Compound  Symmetry  Case  Theory  Remark  Result
La-Mg-Cu-Pd compound La3Mg5Cu2Pd8  P2_1/m, no. 11  -  ML-DFT (r2SCAN)  -  elastic constant (C66) 33 GPa
Ba2Cr2Te2As3Se2S6  P-1, no. 2  -  ML-DFT (r2SCAN)  -  distance to the next conduction band of its spin 0.1 eV
Tb-Cu-Ag compound TbCu4Ag  F-43m, no. 216  -  ML-DFT (r2SCAN)  -  colour CIELAB (L*) 80
Nb12V3Fe2As3O48  P-1  -  ML-r2SCAN+U  -  elastic constant (C33) 176 GPa
Li4Zr2Tl2HgI16  P312, no. 149  -  ML-r2SCAN+rVV10 shifted to the HSE06 gap  -  onset of direct absorption at 10 per μm 2.6 eV
Ca-Y-Ir-Sn compound CaYIrSn  Pnma, no. 62  -  ML-DFT (r2SCAN)  -  size of the spin polarisation at Fermi level 4 %
BaPd2S4  P21/m  Cl on S's site  ML-DD-RSH-CAM  further charges may be stable  transition level below conduction band (0/-1) 0.7 eV
Y2TaAl4PdAu9  Cm, no. 8  -  ML-DFT (r2SCAN)  -  reflectance (650 nm) 60 %